Surrogate-model predictions

surrogate HSE06 gives Sn on a lattice site paired with the F interstitial in C (carbon) in #227 (remark: shallow levels aren't counted) a transition level below conduction band (0/-1) of 4.3 eV.
ML-estimated HSE06 gives a B substitutional on Si paired with the Be interstitial in beta-silicon nitride in #176 (remark: shallow levels aren't counted) a transition level below conduction band (+1/-1) of 1.55 eV.
ML-HSE06 gives a vacancy of Si next to interstitial Na in diamond cubic Si in Fd-3m (remark: shallow levels aren't counted) a transition level below conduction band (-1/-2) of 0.14 eV.
estimated HSE06 gives Zn on Ga's site next to interstitial K in β-Ga2O3 in C2/m (remark: shallow levels aren't counted) a transition level below conduction band (+1/0) of 3.6 eV.